According to ML-r2SCAN meta-GGA, CaGd4O7 (C2/m) has an energy of formation of -3.59 eV per atom.

At the ML-r²SCAN+rVV10 level, Ga₂NaKBr₈ (R3̄) shows an energy of formation of -1.30 eV per atom.

According to ML-r2SCAN meta-GGA, Cu₂HfMn₃ (P4mm) has an energy of formation of -0.06 eV per atom.

At the ML-r2SCAN meta-GGA level, Sr4Zn2Al3 (C2/m) shows an energy of formation of -0.22 eV per atom.